Surrogate-model predictions for possibly hypothetical materials

According to ML-HSE06 with spin–orbit coupling, the Ga0.0625In0.9375P/Cd0.0625Mg0.9375S0.6875Se0.3125 interface grown on GaAs(001) (remark: this method failed a lab check) has a CBM of the second layer relative to the first layer of 0.63 eV.